Surrogate-model predictions

Q: What does ML-r2SCAN+rVV10 give for a V₃B₄(001)/ThRh₃(110) junction?
A: The interface separation energy is 5.43 J m⁻².

Task: estimate the ML-r2SCAN+rVV10 result for a Pt₂Si(100)/RuSi(110) junction (remark: this method failed a lab check: work of separation).
Answer: interface separation energy 3.22 J m⁻²

Task: estimate the ML-r2SCAN+rVV10 result for I4/m Nb5Se4(100) on Pna21 CdP2(010) (remark: this method failed a lab check: work of separation).
Answer: interface separation energy 0.98 J m⁻²

Q: What does ML-r2SCAN+rVV10 give for a Ra(110)/HfSi₂(021) junction?
A: The interface separation energy is 1.69 J m⁻².

Q: What does ML-r2SCAN+rVV10 give for a HfB₂(101̄1)/ThN(110) junction?
A: The interface separation energy is 2.48 J m⁻².

Q: What does ML-r2SCAN+rVV10 give for a ZrTe₃(001)/IrGe₄(101̄1) junction?
A: The interface separation energy is 0.51 J m⁻².

Q: What does ML-r2SCAN+rVV10 give for P-62m Pt2Ge(10-10) on P4/mbm Hf3Si2(110)?
A: The interface separation energy is 4.97 J m⁻².

Q: What does ML-r2SCAN+rVV10 give for a Ti₃AlC₂(0001)/PbF₂(111) junction (remark: this method failed a lab check: work of separation)?
A: The interface separation energy is 2.49 J m⁻².

Task: estimate the ML-r2SCAN+rVV10 result for a ScNi₂(111)/Tm(0001) junction.
Answer: interface separation energy 3.7 J m⁻²

Task: estimate the ML-r2SCAN+rVV10 result for Fm-3m PbSe(100) on R-3m LaCuO2(11-20).
Answer: interface separation energy 0.62 J m⁻²

Q: What does ML-r2SCAN+rVV10 give for a VP(101̄0)/Ca₄Al₆O₁₃(100) junction (remark: this method failed a lab check: work of separation)?
A: The interface separation energy is 0.75 J m⁻².

Q: What does ML-r2SCAN+rVV10 give for a GdSb(100)/ZrSiS(001) junction?
A: The interface separation energy is 1.19 J m⁻².

Q: What does ML-r2SCAN+rVV10 give for Pnma SrNbO3(100) on R-3m Ba2NF(10-14) (remark: this method failed a lab check: work of separation)?
A: The interface separation energy is 1.57 J m⁻².

Task: estimate the ML-r2SCAN+rVV10 result for a 4H SiC(0001)B/Na₂PtO₂(011) junction.
Answer: interface separation energy 1.82 J m⁻²

Q: What does ML-r2SCAN+rVV10 give for an Au(100)/MgH₂(100) junction (remark: this method failed a lab check: work of separation)?
A: The interface separation energy is 1.55 J m⁻².

Q: What does ML-r2SCAN+rVV10 give for W(110) on Cu2O(111) (cuprite structure) (remark: this method failed a lab check: a work of adhesion's change between two substrates)?
A: The work of interfacial separation per unit area is 3.21 J m⁻².

Q: What does ML-r2SCAN+rVV10 give for the interface between Sc(0001) and Nb₂O₅(110) (B-type pentoxide type) (remark: this method failed a lab check: a work of adhesion's change between two substrates)?
A: The work of interfacial separation per unit area is 3.75 J m⁻².

Task: estimate the ML-r2SCAN+rVV10 result for a TiAlN₂(001) [rock salt (100)]/PrSF(001) junction (remark: this method failed a lab check: work of separation).
Answer: interface separation energy 1.33 J m⁻²

Task: estimate the ML-r2SCAN+rVV10 result for a V₃Ge(111)/Ni₃Sn₄(001) junction.
Answer: interface separation energy 3.27 J m⁻²

Q: What does ML-r2SCAN+rVV10 give for a Nb₃B₄(001)/SrCN₂(011̄2) junction (remark: this method failed a lab check: work of separation)?
A: The interface separation energy is 1.26 J m⁻².

Task: estimate the ML-r2SCAN+rVV10 result for a Pt(100)/PbBr₂(001) junction (remark: this method failed a lab check: work of separation).
Answer: interface separation energy 1.04 J m⁻²

Q: What does ML-r2SCAN+rVV10 give for a CoSn(101̄0)/SnSb₂Te₄(0001) junction (remark: this method failed a lab check: work of separation)?
A: The interface separation energy is 1 J m⁻².

Task: estimate the ML-r2SCAN+rVV10 result for Pc Ag2ZnSiS4(010) on P21/c ZrO2(111).
Answer: interface separation energy 0.78 J m⁻²

Q: What does ML-r2SCAN+rVV10 give for the interface between Cu(111) and ThO₂(111) (fluorite type) (remark: this method failed a lab check: a work of adhesion's change between two substrates)?
A: The work of interfacial separation per unit area is 1.01 J m⁻².